Estimated by a model fitted to DFT

Pm-3m TbHg(111) on P63/mmc ZrNi3(0001) / ML-estimated r²SCAN+rVV10 / work of separation per unit area 3.17 J/m2